# ML estimates for real and hypothetical materials (not simulated directly)

ML-r2SCAN meta-GGA run on Pd7Cu4In (P-1) finished: ΔHf = -0.22 eV/atom
ML-r2SCAN meta-GGA run on Br8Ca3Rb2 (#5) finished: ΔHf = -2.21 eV/atom
ML-r2SCAN meta-GGA run on Mg12Si7Sr2 (#174) finished: ΔHf = -0.26 eV/atom
ML-r2SCAN meta-GGA run on GeO12Pd2SnV2 (#11) finished: ΔHf = -1.66 eV/atom
ML-r2SCAN meta-GGA run on As3CrSc3 (#8) finished: ΔHf = -1.17 eV/atom
ML-rev-vdW-DF2 run on Nb3S6Zr (#182) finished: ΔHf = -1.43 eV/atom
ML-r2SCAN+rVV10 run on C6H12Na2O12S2 (#2) finished: ΔHf = -0.99 eV/atom
ML-r2SCAN meta-GGA run on Cu2Ge2Sb (#139) finished: ΔHf = 0.15 eV/atom